Surrogate-model predictions

zinc telluride (ZnTe) (space group F4̄3m, no. 216), complex formed by N replacing Te and vanadium in an interstitial position by surrogate DFT-HSE06 (remark: shallow levels aren't counted) => (0/-1) charge transition level above the VBM 2.17 eV
InP (space group F-43m), N migration by the interstitial mechanism, zinc-blende, charge -1 by ML-DFT-r2SCAN => migration barrier 1.6 eV
zinc-blende ZnS, nearest-neighbor Al_Zn–Sn_Zn pair by estimated DFT-HSE06 => binding energy of the complex for Fermi level at the valence band maximum (energy released on pairing) -0.7 eV
anatase (titanium dioxide), nearest-neighbor Fe_Ti–V_Ti pair by surrogate DFT-HSE06 (remark: shallow levels aren't counted) => (+1/0) charge transition level above the VBM 1.1 eV
zinc-blende Si₀.₅Ge₀.₅, nearest-neighbor Cᵢ–Nᵢ pair, an ordered alloy by surrogate DFT-HSE06 => binding energy of the complex for (Cᵢ-Nᵢ)× from Cᵢ× + Nᵢ× (energy released on pairing) 2.12 eV
wurtzite gallium nitride (space group P6₃mc, no. 186), nearest-neighbor Mn_Ga–P_N pair by ML-DFT-HSE06 => binding energy of the complex for (Mn_Ga-P_N)•• from Mn_Ga•• + P_N× (energy released on pairing) 0.84 eV
hexagonal lanthana (space group P3̄m1, no. 164), nearest-neighbor C_La–Crᵢ pair by estimated DFT-HSE06 => binding energy of the complex for (C_La-Crᵢ)′ from C_La′ + Crᵢ× (energy released on pairing) 2.59 eV
quartz (silica) (space group P3₂21, no. 154), nearest-neighbor F_O–Cᵢ pair by estimated DFT-HSE06 => binding energy of the complex for (F_O-Cᵢ)•• from F_O• + Cᵢ• (energy released on pairing) -0.72 eV
monoclinic hafnia (space group P2₁/c, no. 14), nearest-neighbor Mo_Hf–Hᵢ pair by ML-DFT-HSE06 (remark: shallow levels aren't counted) => (-1/-2) charge transition level below the CBM 0.87 eV
diamond (carbon), nearest-neighbor Bi_C–Ge_C pair by surrogate DFT-HSE06 => binding energy of the complex for (Bi_C-Ge_C)• from Bi_C• + Ge_C× (energy released on pairing) -2.04 eV
calcium fluoride (CaF₂) (space group Fm3̄m, no. 225), nearest-neighbor W_Ca–Beᵢ pair by estimated DFT-HSE06 => binding energy of the complex for (W_Ca-Beᵢ)× from W_Ca× + Beᵢ× (energy released on pairing) 1.58 eV
wurtzite zinc oxide, vacancy-mediated Cu diffusion on the Zn sublattice, q=-1 by ML-DFT-r2SCAN => migration barrier 1.2 eV
4H-silicon carbide (space group P6₃mc, no. 186), nearest-neighbor Cᵢ–Mnᵢ pair by ML-predicted DFT-HSE06 => binding energy of the complex for (Cᵢ-Mnᵢ)• from Cᵢ× + Mnᵢ• (energy released on pairing) 2.79 eV
CuAu-I ordered In₀.₅Ga₀.₅As (space group P4̄m2, no. 115), nearest-neighbor La_Ga–V_Ga pair, an ordered alloy by ML-predicted DFT-HSE06 => binding energy of the complex for (La_Ga-V_Ga)′ from La_Ga× + V_Ga′ (energy released on pairing) 0.53 eV
HfZrO4 (space group Pc), Ta on Hf's site next to W on Hf's site, an ordered alloy by estimated DFT-HSE06 (remark: shallow levels aren't counted) => (+2/+1) charge transition level above the VBM 3.34 eV
Sc2O3 (space group Ia-3), W migration by the vacancy mechanism, bixbyite, on Sc's site, paired with a vacancy of Sc, charge 0 by ML-DFT-r2SCAN => migration barrier 3.4 eV
B1 magnesium oxide, nearest-neighbor Na_Mg–Zn_Mg pair by surrogate DFT-HSE06 => binding energy of the complex for neutral pair from neutral constituents (energy released on pairing) 1.23 eV
c-silicon, nearest-neighbor Cuᵢ–Liᵢ pair by ML-predicted DFT-HSE06 => binding energy of the complex for neutral pair from neutral constituents (energy released on pairing) 0.41 eV
monoclinic gallium(III) oxide, nearest-neighbor Mo_Ga–N_O pair by ML-DFT-HSE06 => binding energy of the complex for (Mo_Ga-N_O)× from Mo_Ga• + N_O′ (energy released on pairing) 0.84 eV
rutile tin dioxide (space group P4₂/mnm, no. 136), nearest-neighbor Ag_Sn–La_Sn pair by estimated DFT-HSE06 => binding energy of the complex for neutral pair from neutral constituents (energy released on pairing) 1.21 eV
wurtzite aluminum nitride, nearest-neighbor Sr_Al–Y_Al pair by ML-DFT-HSE06 => binding energy of the complex for neutral pair from neutral constituents (energy released on pairing) 0.05 eV
rhombohedral lithium tantalate, Asᵢ migration, q=+5 by estimated DFT-r2SCAN => migration barrier 3.13 eV
hafnon (hafnium silicate), nearest-neighbor Fe_Hf–Zr_Hf pair by ML-predicted DFT-HSE06 (remark: shallow levels aren't counted) => (+2/+1) charge transition level above the VBM 0.21 eV
2H-MoS2 (space group P63/mmc), In on Mo's site next to interstitial N by ML-estimated DFT-HSE06 => binding energy of the complex for (In_Mo-Nᵢ)× from In_Mo′ + Nᵢ• (energy released on pairing) 0.87 eV
Si2N2O (space group Cmc21), Zr on Si's site next to interstitial Na by surrogate DFT-HSE06 => binding energy of the complex for (Zr_Si-Naᵢ)′ from Zr_Si× + Naᵢ′ (energy released on pairing) 1.61 eV
zircon (ZrSiO₄), nearest-neighbor N_O–Nᵢ pair by surrogate DFT-HSE06 (remark: shallow levels aren't counted) => (+4/+2) charge transition level below the CBM 5.77 eV
alpha-quartz GeO2 (space group P3121), Zr on Ge's site next to interstitial Cl by surrogate DFT-HSE06 (remark: shallow levels aren't counted) => (0/-1) charge transition level above the VBM 3.52 eV
cubic Y2O3 (space group Ia-3), Zn on Y's site next to Zn on Y's site by estimated DFT-HSE06 => binding energy of the complex for (Zn_Y-Zn_Y)′ from Zn_Y′ + Zn_Y× (energy released on pairing) 0.61 eV
θ-aluminum oxide, nearest-neighbor Fe_Al–Ga_Al pair by estimated DFT-HSE06 => binding energy of the complex for neutral pair from neutral constituents (energy released on pairing) -0.04 eV
zinc-blende boron arsenide, vacancy-mediated Be diffusion on the B sublattice, q=-2 by ML-predicted DFT-r2SCAN => migration barrier 3.28 eV
TiN (space group Fm-3m), B migration by the vacancy mechanism, rock-salt, on N's site, paired with a vacancy of N by ML-DFT-r2SCAN => migration barrier 3.95 eV
zinc-blende gallium arsenide, nearest-neighbor Hᵢ–Oᵢ pair by ML-DFT-HSE06 (remark: shallow levels aren't counted) => (+1/-1) charge transition level above the VBM 1 eV